formula, symmetry, method, E_form [eV atom⁻¹]
CaIn2Te2SeS, F222, ML-r²SCAN+rVV10, -0.96